formula	symmetry	functional	remark	highest zone-center phonon frequency [cm⁻¹]
CeScO2Se	No. 99	ML-r2SCAN	without LO-TO splitting	551
Dy2YGeO6	P21/c	ML-r2SCAN	without LO-TO splitting	659
Ba3GeO5	No. 140	ML-r²SCAN0	without LO-TO splitting	788
RbCa2Nb3S5O5	No. 2	ML-r2SCAN	without LO-TO splitting	868
SrCoO2	No. 12	ML-PBE0	without LO-TO splitting	635
Sr5Sb3	I4/mcm	ML-r2SCAN	without LO-TO splitting	171
Li2NiSnO4	No. 81	ML-r2SCAN	without LO-TO splitting	638
Be2Si5N8	No. 111	ML-r2SCAN	without LO-TO splitting	1035
Cu3Pd3Te8	No. 166	ML-r2SCAN	without LO-TO splitting	200
Sn(SSe4)2	No. 12	ML-r²SCAN+U+rVV10	without LO-TO splitting	398
Y6Hf6PbS6O17	No. 2	ML-r2SCAN	without LO-TO splitting	732
Al3GaSb2O9	No. 165	ML-r²SCAN+U	without LO-TO splitting	877
Ti6Si2P	No. 189	ML-r2SCAN	without LO-TO splitting	461
Pr2HfSb2F4	No. 164	ML-r2SCAN	without LO-TO splitting	363
GeV2S4	P-3m1	ML-r2SCAN	without LO-TO splitting	373
CdAs2O4	No. 227	ML-r²SCAN+U	without LO-TO splitting	759
PrCo3P2	No. 19	ML-r2SCAN	without LO-TO splitting	418
SiTeSe2	No. 1	ML-r²SCAN+rVV10	without LO-TO splitting	477
DyNi2B2	C2/c	ML-r2SCAN	without LO-TO splitting	785
La3ONSe2	No. 12	ML-r2SCAN	without LO-TO splitting	530
Zn5CaO6	No. 12	ML-r2SCAN	without LO-TO splitting	539
YBiCo2Se5	No. 1	ML-r²SCAN+rVV10	without LO-TO splitting	254
Dy3Al2AgGe5Te2O7	P-1	ML-r2SCAN	without LO-TO splitting	764
RbRa2GdO5	No. 71	ML-r2SCAN	without LO-TO splitting	674
YRuSi3	No. 71	ML-r2SCAN	without LO-TO splitting	448
K2LaBr5·H2Te	No. 62	ML-r²SCAN+U	without LO-TO splitting	2095
Sc2MnCr3As3O18	No. 2	ML-r²SCAN+U	without LO-TO splitting	871
xenotime-type lutetium arsenate	-	ML-r2SCAN	without LO-TO splitting	904
La2Zn2CrGa2Pt10	No. 62	ML-r2SCAN	without LO-TO splitting	264
Pb26NiS27	No. 160	ML-HSE06	without LO-TO splitting	263
Cs6SF4	No. 167	ML-r²SCAN+rVV10	without LO-TO splitting	246
Ca2ZrSe4	No. 55	ML-r²SCAN+rVV10	without LO-TO splitting	256